<!-- Bi7Hf2La3Ni2Zn ML-estimated shear sound velocity: 1.5 km/s -->